Estimates from a network trained on simulations for possibly hypothetical materials (not first-principles results)

When ZnAlSiN3 (Cc, No. 9) is calculated with ML-HSEsol, the predicted band gap is 5.09 eV. When GdV3O9 (gadolinium vanadium oxide) (P21/m, No. 11) is calculated with ML-r²SCAN+rVV10, the predicted band gap is 2.78 eV.